Machine-learning estimates, not calculations

surrogate DFT-HSE06 gives N on O's site next to interstitial N in monoclinic HfO2 (P21/c) (remark: shallow levels aren't counted) a transition level (4+/2+) below Ec of 4.67 eV.